All results below come from a machine-learned surrogate that estimates what the named method would give; none is a calculation or measurement. Some random noise has been added.

Estimated interface segregation energy (lowest-energy interface site minus semiconductor bulk site) for a single Fe interstitial at the boundary between SiGe(110) and a film of Sc3Si5 (AlB2 type with ordered vacancies) (remark: an idealized interface) (ML-predicted r2SCAN): about -3.1 eV.
The entry for a dopant-vacancy complex of composition S3V in germanium after capturing F at an interstitial site (remark: all defects neutral) records the ML-predicted HSE06 interstitial trapping energy as 2.1 eV.
In ML-predicted HSE06, the binding energy associated with Be occupying one Si site immediately neighbouring one Mn atom in place of a host Ge atom in SiGe, ordered as zinc blende (the real alloy is random) (remark: all defects neutral) is 0.6 eV.
For one Zr atom in an interstitial position where PdGa meets Si(110) (remark: an idealized interface), we find the ML-predicted r2SCAN segregation energy to be -2.3 eV.
Method: ML-predicted HSE06; property: neutral-state binding energy; structure: a single Li interstitial next to the Ag_i defect in WSe2 (P63/mmc); value: about 0.7 eV.
The pairwise binding energy for a defect pair in SiGe, ordered as zinc blende (the real alloy is random) with Ag at a site normally held by Si next to the Ga-on-Si substitution (remark: all defects neutral), according to ML-predicted HSE06, is about 0.1 eV.
For a system consisting of Re at a site normally held by Ge as a nearest neighbour of a single F interstitial in germanium (remark: all defects neutral), the ML-predicted HSE06 binding energy is about 1.2 eV.
The ML-predicted r2SCAN prediction for the relaxed work of separation (cost per unit area of detaching the film, with the impurity on the more favourable face) of Ag(001) bonded to CuAl2-type Ta2B(101) with 9.2 atoms/nm² of C in between (remark: not checked against measurements) is 1.35 J/m2.
Our ML-predicted HSE06 estimate of the binding energy (separated minus paired, all defects neutral) for a vacancy on the Hf sublattice in the first coordination shell of the C-on-Hf substitution in polar orthorhombic HfO2 is 1.28 eV.
The ML-predicted r2SCAN prediction for the segregation energy (negative when the best interface site is more stable than a site inside the semiconductor) of IrGa on Si(110) with the N_i defect at the interface (remark: an idealized interface) is about -1.87 eV.
If you need the relaxed work of separation (cost per unit area of detaching the film, with the impurity on the more favourable face) for LaOBr(001) (matlockite structure) covered first with B at 1.08 monolayer coverage and then with Sn(100) (remark: this method failed a lab check: a work of adhesion's change between two substrates), ML-predicted r2SCAN+rVV10 gives 0.33 J/m².
